Estimates, from a fitted model

# ML-estimated Poisson ratio; ML-estimated enthalpy of formation [eV/atom]; ML-estimated volume per atom [Å³/atom]; ML-estimated incompressibility [GPa]
SrEr2Al2O7 | 0.24 -3.66 11.13 183
Sc2C2O7 | 0.31 -2.66 10.98 116
Hf2SiC | 0.23 -0.91 15.12 187
Sr2ZnSO6 | 0.33 -2.50 12.35 110
Cu3Bi | 0.35 0.06 15.75 91
Sr5Te3O14 | 0.29 -2.36 13.61 106
Nd1.576HfLa0.394 | 0.29 -0.05 30.3 44.9
ZrN0.8736O0.0364 | 0.25 -1.93 12.31 227
SrMn2 | 0.26 0.09 22.9 45.3
Zr4HfO4N | 0.27 -2.78 12.79 203
Ba0.92Ni4Sb8Sn4 | 0.27 -0.31 23.6 80
La5Ti4.5Ge0.5O17.05 | 0.30 -3.56 12.30 156
TlIn (P4/mmm) | 0.44 -0.03 27.3 34.4
Ca3(PSe4)2 | 0.28 -1.14 25.8 36.5
CrHfCO | 0.27 -1.56 11.24 200
La3VO7 | 0.30 -3.48 15.24 100